# Neural-network predictions for possibly hypothetical materials

[ML-r2SCAN meta-GGA] Pd3V (I4/mcm, No. 140), neutral vanadium monovacancy, in the vanadium-rich limit: E_f = 2.14 eV
[ML-r2SCAN meta-GGA] CsMn(SCN)3 (P21/c, No. 14), neutral S monovacancy, in the sulfur-rich limit: E_f = 1.03 eV